Estimates from a network trained on simulations for possibly hypothetical materials (not first-principles results).

| Compound | Symmetry | Theory | Result |
|---|---|---|---|
| AgAlS$_{2}$ | R$\bar{3}$m | ML-hybrid DFT (HSE06) | electronic dielectric constant 6.00 |
| Cu$_{6}$PtO$_{8}$ | P$\bar{1}$ | ML-r²SCAN+U and HSE06 | electronic dielectric constant 5.61 |
| Bi$_{3}$SeCl$_{7}$ | P3m1 | ML-hybrid DFT (HSE06) | electronic dielectric constant 4.48 |
| CsBAs$_{2}$S$_{5}$ | P1 | ML-DFT (r2SCAN) | ε$_{elec}$ from r2SCAN 4.73 |
| ZnSnTeO$_{6}$ | P$\bar{3}$1c | ML-hybrid DFT (HSE06) | electronic dielectric constant 3.82 |
| NaLuO$_{2}$ | R$\bar{3}$m | ML-r²SCAN and r²SCAN+rVV10 | electronic dielectric constant 3.38 |
| GeSiSb$_{2}$As$_{2}$ | Pbam | ML-r²SCAN and r²SCAN+rVV10 | electronic dielectric constant 11.8 |
| Cd4ZnO5 | R3m | ML-DFT (r2SCAN) | ε$_{elec}$ from r2SCAN 6.66 |
| Ca$_{2}$VN$_{3}$ | C2/c | ML-hybrid DFT (HSE06) | electronic dielectric constant 6.02 |
| K$_{2}$Mg$_{3}$H$_{8}$ | P4bm | ML-DFT (r2SCAN) | ε$_{elec}$ from r2SCAN 3.12 |
| Cs$_{3}$AgSi$_{4}$ | Pmmn | ML-DFT (r2SCAN) | electronic dielectric constant 6.86 |
| Li$_{6}$LaAs$_{3}$ | Pnma | ML-DFT (r2SCAN) | ε$_{elec}$ from r2SCAN 8.9 |
| FrLa$_{2}$Cr$_{3}$F$_{16}$ | P$\bar{1}$ | ML-r²SCAN+U and HSE06 | electronic dielectric constant 2.37 |
| Ba$_{7}$ThMgTa$_{3}$TiO$_{21}$ | Pc | ML-hybrid DFT (HSE06) | electronic dielectric constant 4.08 |
| Na$_{3}$AgPd$_{2}$C$_{8}$ | Pm | ML-hybrid DFT (HSE06) | electronic dielectric constant 4.51 |
| Sr$_{2}$AuP | Fm$\bar{3}$m | ML-r²SCAN and r²SCAN+rVV10 | electronic dielectric constant 18.5 |
| KSm$_{3}$F$_{10}$ | Fm$\bar{3}$m | ML-hybrid DFT (HSE06) | electronic dielectric constant 2.30 |
| Cs$_{5}$AgBr$_{4}$ | I4/mmm | ML-r²SCAN and r²SCAN+rVV10 | electronic dielectric constant 3.03 |
| K6Bi2O | C2/c | ML-DFT (r2SCAN) | electronic dielectric constant 6.34 |
| Nd2PrAlO6 | P21/c | ML-hybrid DFT (HSE06) | electronic dielectric constant 4.14 |
| NiSn2F6 | Pmn21 | ML-DFT (r2SCAN) | ε$_{elec}$ from r2SCAN 3.06 |
| F6 P1 Se3 Tl1 | P-1 | ML-hybrid DFT (HSE06) | electronic dielectric constant 3.36 |
| Tl$_{2}$Cd$_{5}$TeWSe$_{8}$ | P$\bar{1}$ | ML-hybrid DFT (HSE06) | electronic dielectric constant 7.46 |
| Sr2MgTe3 | P1 | ML-DFT (r2SCAN) | ε$_{elec}$ from r2SCAN 5.67 |